Machine-learning estimates, not calculations

| Compound | Symmetry | System | Theory | Binding energy of the complex (Hf_{Sn}⁰ + N_{O}⁻¹ + h⁺ ⇌ (Hf_{Sn}-N_{O})⁰, energy cost of separating the pair) [eV] |
|---|---|---|---|---|
| alpha-SnO | P4/nmm | Hf on Sn's site next to N on O's site | estimated DFT-HSE06 | 0.22 |